# A fitted model's guesses for possibly hypothetical materials

Compound  Symmetry  Case  Method  Remark  Result
Rb2InSn4P7  Cm  -  ML-r2SCAN meta-GGA  -  electronic permittivity by r2SCAN 8.5
orthorhombic ruthenium aluminum sulfide (Ru₂AlS)  Cmcm, orthorhombic  -  ML-r2SCAN meta-GGA  -  shear modulus 67 GPa
Mg2Ge2AsP3  C2  Mg vacancy  ML-r²SCAN with HSE06 band edges  further charges may be stable  transition level above valence band (0/-1) 0.53 eV
monoclinic Zn₃H₁₈C₂₁N₁₀O₁₄  Cm, monoclinic  -  ML-r²SCAN+rVV10  -  electron effective mass 11.3 m_e
InPO₄(112) [Cmcm] with an AlGaAs₂(100) [P4̄m2] [zincblende (110)] overlayer  -  -  ML-r²SCAN+rVV10 with HSE06 band edges  -  valence offset (film less substrate) 3.12 eV
triclinic C₁₄H₁₂INTe  P1̄, triclinic  -  ML-r²SCAN+rVV10  -  bulk modulus 11.1 GPa
Ga₀.₃₁₂₅In₀.₆₈₇₅As/MgSe₀.₈₁₂₅S₀.₁₈₇₅ heterojunction, (001) orientation, at the in-plane lattice constant of InP  -  -  ML-HSE06 + spin-orbit coupling  this method failed a lab check  electron barrier from the first layer into the second 1.17 eV
triclinic Rb₃H₂₁C₃₀N₆O₁₃F₆  P1̄, triclinic  V_Rb migration, ion charge: 1, path: the easiest  ML-HSE06 on a learned potential's paths  -  migration barrier 0.71 eV
a-Si₁₁As₂₃Se₄₂S₂₄  -  -  ML-HSE06 hybrid DFT  a learned potential made the glass  predicted gap without tail states 2.61 eV
hexagonal KMnP₃O₉  P6₃/m, hexagonal  at 300 kelvin  ML-r²SCAN+U  -  isotopically pure lattice thermal conductivity 1.38 W/(m K)
Y4GaSe2S  P2/m  (100) surface  ML-r2SCAN meta-GGA  -  work function 3.30 eV
Ni2(SeO3)F2  Pnma  -  ML-r²SCAN+U  without LO-TO splitting  highest zone-center phonon 822 cm-1
BiGa2AlS6  C2/c  -  ML-PBEsol+U  -  static dielectric constant 15.7
trigonal intermetallic La₃Cu₂Ag  P3̄m1, trigonal  -  ML-r2SCAN meta-GGA  -  bulk modulus 55 GPa
a-Si₀.₈₁B₀.₁₉O₀.₅₂N₀.₉₂₄  -  -  ML-r²SCAN+rVV10  a learned potential made the glass  formation energy -1.60 eV/atom
amorphous Ti50La32Mg9Zr9 oxide  -  -  ML-r²SCAN with HSE06's shift  a learned potential made the glass; this method failed a lab check  predicted Tauc gap 4.44 eV
CoAg7Ru2O10  P21  -  ML-r2SCAN meta-GGA  -  electronic permittivity 10.6
rhombohedral vanadium aluminum selenide (VAlSe₃)  R3m, rhombohedral  temperature: 300  ML-r²SCAN+rVV10  -  mean lattice thermal conductivity with one isotope of each element at 300 K by the Boltzmann equation in r2SCAN 17.0 W/(m K)
orthorhombic strontium manganese antimonide (Sr₂MnSb₂)  Pnma, orthorhombic  -  ML-r²SCAN+rVV10  -  shear modulus 21.9 GPa
KHf2GeTe2  P-3m1  (0001) surface  ML-r²SCAN+rVV10  -  work function 1.61 eV
amorphous P69Zr31 oxynitride with 50% N  -  -  ML-r²SCAN with HSE06's shift  a learned potential made the glass; this method failed a lab check  predicted Tauc gap 3.70 eV
monolayer WSe2 on IrO2(110)  -  -  ML-r²SCAN+rVV10  -  unrelaxed work of separation 0.52 J/m²
orthorhombic La₆Ge₂Bi  Immm, orthorhombic  V_La migration, path: the easiest  ML-r²SCAN on a learned potential's paths  -  migration barrier 0.74 eV
LiTaO₃(101̄0) with an Ir(001) overlayer  -  -  ML-r²SCAN+rVV10  this method failed a lab check  work of separation 1.53 J/m²